Estimated by a model fitted to DFT

Formula, Theory, Remark, Work of interfacial separation [J m-2]
Fm-3m Al(111) on Pm-3m SrTl(111), ML-predicted r2SCAN+rVV10, -, 1.4
P6_3/mmc Tm (10-10) on P4_2/n Zr3Ge (100), ML-predicted r2SCAN+rVV10, -, 2.8
P4mm PbTiO3 (210) on Fm-3m Li2S (110), ML-predicted r2SCAN+rVV10, -, 0.9
I4/mmm MoSi2 (001) on C2/m SrBi2O4 (100), ML-predicted r2SCAN+rVV10, this method failed a lab check: work of separation, 0.4